Estimated by a model fitted to DFT

Formula & Theory & Remark & Result \\
\hline
P6/mmm YSi2 (11-20)/R-3m Sr3P2O8 (01-12) interface & ML-estimated r²SCAN+rVV10 & this method failed a lab check: work of separation & separation work 0.81 J/m^2 \\
I4_1md NbAs (103)/P-3m1 Ni2In3 (0001) interface & ML-estimated r²SCAN+rVV10 & - & separation work 1.75 J/m^2 \\
Hf(0001) on Y2Si2O7(110) (thortveitite structure) & ML-estimated r²SCAN+rVV10 & this method failed a lab check: a work of adhesion's change between two substrates & ideal work of separation (W_sep) 1.62 J/m^2 \\
P4_2/mnm TaO2 (110)/I4/mcm Pt3Ge (101) interface & ML-estimated r²SCAN+rVV10 & - & separation work 1.66 J/m^2 \\
Pm-3m MgAu (110)/I4_1/amd Mo2N (100) interface & ML-estimated r²SCAN+rVV10 & - & separation work 2.26 J/m^2 \\
Pnma NiGe(101) on F-43m ScNiBi(110) & ML-estimated r²SCAN+rVV10 & this method failed a lab check: work of separation & separation work 2.34 J/m^2 \\
Im-3m V(100) on P21/c NdPO4(001) & ML-estimated r²SCAN+rVV10 & this method failed a lab check: work of separation & separation work 2.01 J/m^2 \\
P6_3/mmc K3Bi (0001)/P6_322 CaTa4O11 (11-20) interface & ML-estimated r²SCAN+rVV10 & - & separation work 1.22 J/m^2 \\